SrSnAs2(110) (I-42d) by ML-r²SCAN+rVV10 → ionization energy 4.21 eV
K5Cl4F(001) (I4/mmm) by ML-r²SCAN+rVV10 → ionization energy 6.39 eV
BaSr3N2H2 (Cm), (010) surface by ML-r²SCAN → ionization energy 2.54 eV
PbGe12Si11O48(100) (C2) by ML-r²SCAN → ionization energy 7.45 eV
Mg6Sc3BiTe12(010) (C222) by ML-r²SCAN+rVV10 → ionization energy 5.50 eV
Cu2InGaSe4(102) (I-42m) by ML-r²SCAN → ionization energy 5.09 eV
Ge(TeO3)2(100) (P2_1/c) by ML-r²SCAN → ionization energy 7.17 eV
HgLu2CO2(10-10) (P6_3mc) by ML-r²SCAN → ionization energy 4.18 eV